Neural-network predictions for known or invented materials (not first-principles results)

ML-r²SCAN run on RaPr2ZnO5 (space group P1) finished: high-frequency dielectric constant = 4.45
ML-HSE run on Ba₂Ca₅Mg₂Nb₆O₂₄ (space group I4₁22, tetragonal) finished: high-frequency dielectric constant = 4.08
ML-r²SCAN and r²SCAN+rVV10 run on Na₂Li₂P₂S₆ (space group C2/m, monoclinic) finished: high-frequency dielectric constant = 4.16
ML-HSE run on stannous oxalate (SnC₂O₄) (space group P4₂/mbc, tetragonal) finished: high-frequency dielectric constant = 3.20
ML-r²SCAN run on FrSc₂SbTe₆ (space group R3̄, rhombohedral) finished: optical dielectric constant calculated with r2SCAN = 9.7
ML-r²SCAN run on AlV₂O₆F·2H₂O (space group C2/m, monoclinic) finished: optical dielectric constant calculated with r2SCAN = 3.41
ML-HSE run on Bi₅MnFe₄O₁₅ (space group P2₁, monoclinic) finished: high-frequency dielectric constant = 5.79
ML-r²SCAN and r²SCAN+rVV10 run on Ra₂ScGaS₅ (space group Cmc2₁, orthorhombic) finished: high-frequency dielectric constant = 5.31
ML-r²SCAN run on La2GeS5 (space group P21/c) finished: optical dielectric constant calculated with r2SCAN = 6.42
ML-r²SCAN run on KInS₂ (space group C2/c, monoclinic) finished: high-frequency dielectric constant = 4.13
ML-HSE run on Sc6O5F8 (space group Cm) finished: high-frequency dielectric constant = 3.03
ML-HSE run on LiSc2AgTe6As4Se6 (space group C2) finished: high-frequency dielectric constant = 11.3
ML-r²SCAN run on spinel calcium ferrite finished: optical dielectric constant calculated with r2SCAN = 5.00
ML-r²SCAN run on RbBaCl₃ (space group P6₃/mmc, hexagonal) finished: high-frequency dielectric constant = 2.53
ML-r²SCAN and r²SCAN+rVV10 run on zinc indium selenide (ZnIn₂Se₄) (space group P2₁/c, monoclinic) finished: high-frequency dielectric constant = 6.65
ML-HSE run on C₉H₁₂ClN₃O₄ (space group P1̄, triclinic) finished: high-frequency dielectric constant = 2.86
ML-HSE06, on the structure from r²SCAN+rVV10 run on KNaAuSb (space group Pmmn, orthorhombic) finished: ion-clamped dielectric constant from the HSE06 hybrid functional = 9.0
ML-HSE run on BaSrCa₃Cd₃Sb₄O₂ (space group I4mm, tetragonal) finished: high-frequency dielectric constant = 9.3
ML-HSE run on Sc₂AlF₉ (space group P3̄m1, trigonal) finished: high-frequency dielectric constant = 1.98
ML-HSE run on Ca₂Mg₂InSb₂Au (space group Pm, monoclinic) finished: high-frequency dielectric constant = 13.2
ML-HSE run on Tl2ZnB2O7 (space group C2/m) finished: high-frequency dielectric constant = 4.10
ML-r²SCAN and HSE06 run on CsNaGdTaO₅ (space group P4/nmm, tetragonal) finished: high-frequency dielectric constant = 3.29
ML-HSE run on LaCoIrO₆ (space group P312, trigonal) finished: high-frequency dielectric constant = 6.42
ML-r²SCAN run on Rb2Ni2O3 (space group Pmmm) finished: high-frequency dielectric constant = 3.96